Output of a DFT surrogate (not simulated directly):

Calculations on YCoS3 (Pnma) with ML-r²SCAN yield an effective hole mass of 0.93 m₀. With ML-r²SCAN+rVV10 with HSE06 band edges, we obtain for a Pd (001)/MgGa2O4 (001) (spinel type) stack an n-SBH of 1.99 eV. With ML-r²SCAN+U, we obtain for monoclinic Cd2P2O7 (#14) an estimated VBM–CBM gap of 3.66 eV. With ML-r²SCAN+rVV10, we obtain for amorphous C40H33Si27 at 1.384 g/cm³ (remark: a learned potential made the glass) a ΔE_form of 0.09 eV per atom. Calculations on a neutral O vacancy in Mg3Ni4FeTi8O24 (R3) (O-rich) with ML-r²SCAN yield a formation energy E_f of 5.59 eV. Calculations on the (51-1) surface of Sr2Bi2O5 (C2/m) with ML-r²SCAN yield an E_vac − E_VBM of 4.41 eV. With ML-HSE, we obtain for monoclinic MgBa2Cl6 (#14) an estimated VBM–CBM gap of 6.76 eV. Calculations on Lu3ScO6 (R-3) with ML-r²SCAN (remark: without LO-TO splitting) yield a highest-frequency Γ mode without LO–TO splitting of 646 cm^-1.